Estimates, from a fitted model

Columns: ML-estimated lattice parameter a [Å]; ML-estimated volume per atom [Å³ per atom]; ML-estimated bulk modulus B [GPa]; ML-estimated formation enthalpy [eV per atom]
MgNNd$_{3}$ (Pm-3m), 4.861, 25.2, 62, -0.73
CdPd$_{4}$Pr (F-43m), 7.05, 17.87, 120, -0.66
K0.5Bi1.5O3 (Pm-3m), 6.43, 16.38, 77, -1.24
CoGe$_{3}$Li$_{2}$S$_{8}$ (Fd-3m), 9.41, 19.83, 44, -0.72
strontium hexafluorozirconate (Fm-3m), 9.08, 19.73, 36, -4.08
Ti$_{0.24}$V$_{0.153}$Nb$_{0.017}$Zr$_{0.17}$Mn$_{0.17}$Te$_{0.17}$Os$_{0.08}$ (P6$_{3}$/mmc), 7.39, 17.43, 120, -0.53
Al$_{2}$IrO$_{8}$Ta$_{6}$ (Fm-3m), 7.72, 11.79, 250, -2.34
BC$_{2}$Er$_{2}$ (I4/mmm), 3.810, 13.85, 130, -0.64
Cs$_{3}$Bi$_{0.25}$Sb$_{1.75}$Br$_{9}$ (P-3m1), 8.25, 38.2, 13, -1.31
As$_{0.5}$N$_{0.5}$ (Fd-3m), 7.09, 14.05, 69, 0.24
Tb3SiP5O19 (P63), 9.54, 13.01, 100, -3.15
CuI2 (P-3m1), 4.687, 32.1, 17, -0.22
O$_{4}$Sr$_{2}$Te (Fd-3m), 9.07, 17.57, 54, -2.46
BNi$_{4}$O$_{8}$ (R-3m), 6.55, 9.62, 140, -1.27
SrMg2P2 (P-3m1), 4.335, 23.2, 55, -1.13
Sn7Mn4 (P-4c2), 7.15, 19.90, 60, -0.06
Ag0.4Na0.6NiIO6 (P312), 6.261, 12.97, 57, -0.65
Sb$_{2}$YZr$_{3}$ (I4mm), 4.114, 23.7, 90, -0.88
B4 Dy1 Ru4 (No. 142), 7.55, 11.70, 250, -0.48
Nd$_{0.92}$Pr$_{0.08}$CoPO (P4/nmm), 3.955, 15.66, 120, -2.06
H$_{3}$O$_{3}$Sb (P6$_{3}$/m), 9.30, 11.32, 19, -1.13
Co$_{57}$Fe$_{27}$Ga$_{16}$ (Pm-3m), 4.228, 11.79, 180, -0.19
Sr$_{0.97}$Ca$_{0.03}$TiO$_{3}$ (P4mm), 3.873, 11.91, 160, -3.47
GaGd$_{3}$NiO$_{7}$ (P6$_{3}$), 8.00, 12.62, 160, -3.05
Co$_{8.3}$Fe$_{0.7}$S$_{8}$ (Fm-3m), 7.83, 14.17, 120, -0.50
Cl$_{3}$H$_{3}$Rb$_{2}$Sn (Fm-3m), 9.06, 24.4, 14, -1.08
Cr$_{0.99}$Ge$_{0.01}$AsO$_{4}$ (P4$_{2}$/mnm), 5.125, 10.83, 110, -1.85
Mo$_{3}$Rh$_{0.56}$Au$_{0.44}$ (Pm-3n), 4.984, 15.44, 280, 0.00
AlF$_{6}$H$_{8}$KN$_{2}$ (Fm-3m), 7.89, 9.02, 30, -1.82
PrAl3Zn (I4mm), 4.311, 19.75, 76, -0.48
Pr$_{1.85}$La$_{0.15}$O$_{3}$ (P-3m1), 4.605, 16.06, 130, -3.74
AlKTe2 (I-42d), 8.52, 33.3, 20, -0.95